compound & theory & remark & result \\
\hline
As2O5 (100) on a Hf2N2S (01-11) substrate & ML-r2SCAN+rVV10 with HSE06 band edges & - & VBO (As2O5 − Hf2N2S) -3.39 eV \\
HfS2 (0001) on an InGaP2 (112) [zincblende (110)] substrate & ML-r2SCAN+rVV10 with HSE06 band edges & - & VBO (HfS2 − InGaP2) -1.21 eV \\
HfSe3 (001) on a PbZrO3 (001) substrate & ML-r2SCAN+rVV10 with HSE06 band edges & - & VBO (HfSe3 − PbZrO3) -0.08 eV \\
NaF (100) on a NaErS2 (0001) substrate & ML-r2SCAN+rVV10 with HSE06 band edges & 4f levels left out & VBO (NaF − NaErS2) -3.96 eV \\